crystal	symmetry	system	theory	remark	result
BaMnWO6	P312, trigonal	-	ML-r²SCAN+U	-	electron effective mass m* 3.6 m₀
α-Ta	-	P at infinite dilution	ML-r²SCAN	-	solution energy relative to the elemental solute -0.73 eV
Y8PSe4S3 (01-12) surface	R-3m, rhombohedral	-	ML-RPBE	-	RPBE-calculated hydrogen adsorption energy ΔE_H* -0.14 eV
Ag2Sm2Se3S	Cmcm	-	ML-HSE	4f levels left out	estimated band gap 1.84 eV
double perovskite Sr2CrSbO6	I4/m, tetragonal	-	ML-r²SCAN+U	-	electron effective mass m* 0.66 m₀
Ti3NbB4	Pm	-	ML-r²SCAN	-	estimated band gap 0.00 eV
non-crystalline Ge–Sb–Te–Se (11 at.% Ge, 12 at.% Sb, 74 at.% Te and 3 at.% Se)	-	-	ML-r²SCAN+rVV10	a learned potential made the glass	formation energy per atom 0.06 eV atom⁻¹
In0.5Ga0.5As/AlAs, strained to GaAs (001)	-	-	ML-HSE06 + spin-orbit coupling	this method failed a lab check	valence band offset ΔE_v (positive if lower in AlAs) 0.75 eV
AcNi2	I4/mmm, tetragonal	-	ML-r²SCAN	-	estimated band gap 0.00 eV
AlP/Al0.4375Ga0.5625As0.5P0.5, strained to GaAs (001)	-	-	ML-HSE06 + spin-orbit coupling	this method failed a lab check	valence band offset ΔE_v (positive if lower in Al0.4375Ga0.5625As0.5P0.5) -0.51 eV
PbAlF5	I4/m, tetragonal	-	ML-r²SCAN+rVV10	-	heat of formation -3.35 eV atom⁻¹
Pb2ZrF8	Pnma, orthorhombic	-	ML-HSE	-	estimated band gap 6.51 eV
trigonal La2O3 (01-11) grown on PbCl2 (001)	-	-	ML-r²SCAN+rVV10 with HSE06 band edges	-	valence band offset ΔE_v (positive if lower in PbCl2) 0.57 eV
Ba2Si3O8	P21/c, monoclinic	point defect B_{Si}	ML-HSE	further charges may be stable	(0/−) acceptor level above the valence band 1.51 eV
TaW3Ni4 (001) surface	Pmm2, orthorhombic	-	an ML model of the study of adsorption in HSE06 (starting from r²SCAN's structures)	-	hybrid-DFT (HSE06) adsorption energy for *H -0.92 eV
GaP3O9	P21/c, monoclinic	-	ML-HSE	-	estimated band gap 7.35 eV
TbSbSe4	P-1, triclinic	-	ML-HSE	4f levels left out	estimated band gap 1.23 eV
non-crystalline B0.39Bi0.37Ba0.24Ox	-	-	ML-r²SCAN with HSE06's shift	a learned potential made the glass; this method failed a lab check	estimated Tauc band gap 3.67 eV
Al3Mo on amorphous ZrO2	-	-	ML-r²SCAN	a learned potential made the glass	ideal work of separation with unrelaxed surfaces 1.90 J m⁻²
CoPo	Cmmm	-	ML-r²SCAN, quasi-harmonic to first order	-	r²SCAN orientation-averaged coefficient of linear thermal expansion at 300 K 18.3 ×10⁻⁶ K⁻¹
Ba6Mn7Ir2Ru3O30	C2/m	-	ML-r²SCAN+U	-	heat of formation -2.06 eV atom⁻¹
Hf3Mn2Al10Ga3Ni6	Pm, monoclinic	-	ML-r²SCAN	-	estimated band gap 0.00 eV
Bi3SbS6 (010) surface	Cm, monoclinic	-	ML-r²SCAN+rVV10	-	IP 5.54 eV
Mg2V7Ni7Pt2	C2/m, monoclinic	-	ML-r²SCAN	-	K_0 171 GPa